# Output of a DFT surrogate (not first-principles results)

| Crystal | Space group | Theory | Bulk elastic modulus [GPa] |
|---|---|---|---|
| YZrIn | P63/mmc | ML-r²SCAN | 74 |
| rubidium thallium lead oxide (Rb3Tl3PbO8) | #166 | ML-r²SCAN | 73 |